Estimates for ideal, clean interfaces

Task: estimate the ML-r2SCAN+rVV10 result for rhombohedral CuRhO2 (01-12) on top of cubic Li2S (110).
Answer: work per unit area to separate the interface into two free surfaces 0.99 J/m2

Q: What does ML-r2SCAN+rVV10 give for cubic Ta (111) on top of orthorhombic Cr3C (010)?
A: The work per unit area to separate the interface into two free surfaces is 5.85 J/m2.

Q: What does ML-r2SCAN+rVV10 give for cubic AlSb (110) on top of tetragonal Tb2O2Te (103)?
A: The work per unit area to separate the interface into two free surfaces is 0.79 J/m2.

Task: estimate the ML-r2SCAN+rVV10 result for tetragonal K2MgH4 (001) on top of cubic PbTe (100).
Answer: work per unit area to separate the interface into two free surfaces 0.26 J/m2

Q: What does ML-r2SCAN+rVV10 give for R-3m LiPb(11-20) on Fm-3m NbN(100)?
A: The work per unit area to separate the interface into two free surfaces is 1.12 J/m2.

Q: What does ML-r2SCAN+rVV10 give for I4/mmm ZrH2(112) on Fddd RuGa2(111) (remark: this method failed a lab check: work of separation)?
A: The work per unit area to separate the interface into two free surfaces is 2.28 J/m2.

Q: What does ML-r2SCAN+rVV10 give for orthorhombic ZrSi (111) on top of hexagonal GaN (10-10) (remark: this method failed a lab check: work of separation)?
A: The work per unit area to separate the interface into two free surfaces is 2.09 J/m2.

Q: What does ML-r2SCAN+rVV10 give for cubic TbHg (111) on top of rhombohedral Ga2O3 (0001) (remark: this method failed a lab check: work of separation)?
A: The work per unit area to separate the interface into two free surfaces is 3.36 J/m2.

Task: estimate the ML-r2SCAN+rVV10 result for hexagonal MgTe (10-10) on top of cubic CuCl (111)A.
Answer: work per unit area to separate the interface into two free surfaces 0.58 J/m2

Q: What does ML-r2SCAN+rVV10 give for tetragonal NbAs (001) on top of hexagonal MgB2 (10-11)?
A: The work per unit area to separate the interface into two free surfaces is 3.42 J/m2.

Task: estimate the ML-r2SCAN+rVV10 result for Fm-3m DyH2(111) on Cmcm ZrGe2(010).
Answer: work per unit area to separate the interface into two free surfaces 2.34 J/m2

Task: estimate the ML-r2SCAN+rVV10 result for monoclinic MoO2 (010) on top of hexagonal TaSi2 (0001).
Answer: work per unit area to separate the interface into two free surfaces 2.18 J/m2

Task: estimate the ML-r2SCAN+rVV10 result for Pnma SrCaSi(100) on Fddd Ag2SO4(001).
Answer: work per unit area to separate the interface into two free surfaces 1.7 J/m2

Q: What does ML-r2SCAN+rVV10 give for cubic Rb2O (100) on top of tetragonal NiF2 (100)?
A: The work per unit area to separate the interface into two free surfaces is 0.4 J/m2.

Q: What does ML-r2SCAN+rVV10 give for hexagonal Hf2S (10-10) on top of trigonal TiTe2 (0001)?
A: The work per unit area to separate the interface into two free surfaces is 0.62 J/m2.

Task: estimate the ML-r2SCAN+rVV10 result for orthorhombic Ni2Ge (001) on top of tetragonal Mn2Au (001).
Answer: work per unit area to separate the interface into two free surfaces 3.62 J/m2

Task: estimate the ML-r2SCAN+rVV10 result for P21/c MoO2(10-1) on Im-3m Fe(110).
Answer: work per unit area to separate the interface into two free surfaces 2.64 J/m2

Q: What does ML-r2SCAN+rVV10 give for hexagonal Ti3AlC2 (0001) on top of rhombohedral MoS2 (0001) (remark: this method failed a lab check: work of separation)?
A: The work per unit area to separate the interface into two free surfaces is 2.89 J/m2.

Q: What does ML-r2SCAN+rVV10 give for Pm-3m Ni3Si(110) on P63/mmc PdTe(0001)?
A: The work per unit area to separate the interface into two free surfaces is 3.48 J/m2.

Q: What does ML-r2SCAN+rVV10 give for tetragonal TiAl (001) on top of cubic YP (100)?
A: The work per unit area to separate the interface into two free surfaces is 3.32 J/m2.

Task: estimate the ML-r2SCAN+rVV10 result for tetragonal SrNb4O6 (001) on top of tetragonal V3S (110).
Answer: work per unit area to separate the interface into two free surfaces 1.82 J/m2

Task: estimate the ML-r2SCAN+rVV10 result for monoclinic ZrS3 (001) on top of orthorhombic YF3 (010).
Answer: work per unit area to separate the interface into two free surfaces 0.26 J/m2

Q: What does ML-r2SCAN+rVV10 give for cubic ScPd3 (110) on top of tetragonal NbRu (111)?
A: The work per unit area to separate the interface into two free surfaces is 4.63 J/m2.

Q: What does ML-r2SCAN+rVV10 give for cubic Sc3InN (110) on top of cubic CdTe (100) (remark: this method failed a lab check: work of separation)?
A: The work per unit area to separate the interface into two free surfaces is 1.63 J/m2.

Q: What does ML-r2SCAN+rVV10 give for orthorhombic Pd2B (101) on top of cubic ThRh3 (110)?
A: The work per unit area to separate the interface into two free surfaces is 4.12 J/m2.

Q: What does ML-r2SCAN+rVV10 give for cubic Ni (111) on top of monoclinic Lu2Si2O7 (110) (remark: this method failed a lab check: work of separation)?
A: The work per unit area to separate the interface into two free surfaces is 1.11 J/m2.

Task: estimate the ML-r2SCAN+rVV10 result for C2/m CuAl(10-1) on Fm-3m Yb(110).
Answer: work per unit area to separate the interface into two free surfaces 2.29 J/m2

Task: estimate the ML-r2SCAN+rVV10 result for P-3m1 SiTe2(01-11) on P63/mmc Cd(0001).
Answer: work per unit area to separate the interface into two free surfaces 0.48 J/m2

Task: estimate the ML-r2SCAN+rVV10 result for cubic MgAu (100) on top of orthorhombic RuB2 (001).
Answer: work per unit area to separate the interface into two free surfaces 2.74 J/m2

Task: estimate the ML-r2SCAN+rVV10 result for P6/mmm LaGa2(0001) on Pm-3n Nb3Au(111).
Answer: work per unit area to separate the interface into two free surfaces 4.01 J/m2

Task: estimate the ML-r2SCAN+rVV10 result for rhombohedral PrAlO3 (01-12) on top of tetragonal ZnAl2Te4 (100).
Answer: work per unit area to separate the interface into two free surfaces 0.56 J/m2

Task: estimate the ML-r2SCAN+rVV10 result for I4/mmm Pa(101) on Pm-3m LuMg(100).
Answer: work per unit area to separate the interface into two free surfaces 3.06 J/m2